{"formula": "potassium pertechnetate (KTcO4)", "sg": "#88", "case": "carbon substitutional on oxygen, growth conditions giving the lowest defect formation energy", "xc": "ML-r2SCAN with HSE06 band edges", "remark": "further charges may be stable", "defect formation energy with EF halfway between the VBM and CBM [eV]": 4.1}
{"formula": "potassium tetrathionate (KS2O3)", "sg": "#9", "case": "fluorine substitutional on oxygen, growth conditions giving the lowest defect formation energy", "xc": "ML-r2SCAN with HSE06 band edges", "remark": "further charges may be stable", "defect formation energy with EF halfway between the VBM and CBM [eV]": 1.3}
{"formula": "Al4B6O15", "sg": "R3", "case": "B on Al's site, in the growth that favours it most", "xc": "ML-r2SCAN with HSE06 band edges", "remark": "further charges may be stable", "defect formation energy with EF halfway between the VBM and CBM [eV]": 2.3}
{"formula": "Pb5Ti5O14", "sg": "P1", "case": "C on O's site, in the growth that favours it most", "xc": "ML-r2SCAN with HSE06 band edges", "remark": "further charges may be stable", "defect formation energy with EF halfway between the VBM and CBM [eV]": 3.1}
{"formula": "La3NaCS7", "sg": "#173", "case": "vacant carbon site, growth conditions giving the lowest defect formation energy", "xc": "ML-r2SCAN with HSE06 band edges", "remark": "further charges may be stable", "defect formation energy with EF halfway between the VBM and CBM [eV]": 1.1}
{"formula": "BaV8O21", "sg": "#2", "case": "ruthenium substitutional on vanadium", "xc": "an ML model of the study of a defect (r2SCAN, against HSE06's band edges)", "remark": "further charges may be stable", "defect formation energy at mid-gap under the most favorable growth conditions [eV]": 1.0}
{"formula": "Ba4MgSi2N6", "sg": "Fddd", "case": "Al on Si's site, in the growth that favours it most", "xc": "ML-r2SCAN with HSE06 band edges", "remark": "further charges may be stable", "defect formation energy with EF halfway between the VBM and CBM [eV]": 0.6}
{"formula": "Cd2TeSe", "sg": "#122", "case": "fluorine interstitial, growth conditions giving the lowest defect formation energy", "xc": "ML-r2SCAN+rVV10 with HSE06 band edges", "remark": "further charges may be stable", "defect formation energy with EF halfway between the VBM and CBM [eV]": 0.8}
{"formula": "SrTe2O6", "sg": "#63", "case": "vacant oxygen site, growth conditions giving the lowest defect formation energy", "xc": "ML-r2SCAN with HSE06 band edges", "remark": "further charges may be stable", "defect formation energy with EF halfway between the VBM and CBM [eV]": 0.9}
{"formula": "AgCuZnSnTe4", "sg": "I-4", "case": "Zn vacancy, in the growth that favours it most", "xc": "ML-r2SCAN+rVV10 with HSE06 band edges", "remark": "further charges may be stable", "defect formation energy with EF halfway between the VBM and CBM [eV]": 0.7}
{"formula": "yttrium borate (YBO3)", "sg": "#11", "case": "boron interstitial, growth conditions giving the lowest defect formation energy", "xc": "ML-r2SCAN with HSE06 band edges", "remark": "further charges may be stable", "defect formation energy with EF halfway between the VBM and CBM [eV]": 2.7}
{"formula": "CuZn2AlTe4", "sg": "#121", "case": "lithium substitutional on zinc, growth conditions giving the lowest defect formation energy", "xc": "ML-r2SCAN+rVV10 with HSE06 band edges", "remark": "further charges may be stable", "defect formation energy with EF halfway between the VBM and CBM [eV]": -0.3}
{"formula": "GaSbTe2", "sg": "#62", "case": "fluorine substitutional on tellurium, growth conditions giving the lowest defect formation energy", "xc": "ML-r2SCAN+rVV10 with HSE06 band edges", "remark": "further charges may be stable", "defect formation energy with EF halfway between the VBM and CBM [eV]": 1.2}
{"formula": "ZnIn2TiAs4", "sg": "#121", "case": "vacant indium site, growth conditions giving the lowest defect formation energy", "xc": "ML-r2SCAN with HSE06 band edges", "remark": "further charges may be stable", "defect formation energy with EF halfway between the VBM and CBM [eV]": 2.5}
{"formula": "Sr3Al2Ge3O12", "sg": "#230", "case": "lithium substitutional on strontium, growth conditions giving the lowest defect formation energy", "xc": "ML-r2SCAN with HSE06 band edges", "remark": "further charges may be stable", "defect formation energy with EF halfway between the VBM and CBM [eV]": 0.8}
{"formula": "C5H4", "sg": "#121", "case": "vacant carbon site, growth conditions giving the lowest defect formation energy", "xc": "ML-r2SCAN with HSE06 band edges", "remark": "further charges may be stable", "defect formation energy with EF halfway between the VBM and CBM [eV]": 1.8}